A fitted model's guesses for real and hypothetical materials (not calculations).

Crystal	Space group	Theory	Result
CdHg4Se4O	Imm2	ML-r²SCAN	max. longitudinal piezo coefficient d 14.9 pC/N
B6Ir4Rh15Sc6Zn2	P4/mbm	ML-r²SCAN	electron spin polarisation at ε_F 0 %